At the ML-r2SCAN level, RbK2YV2O8 (space group P1) shows an electronic permittivity of 3.12.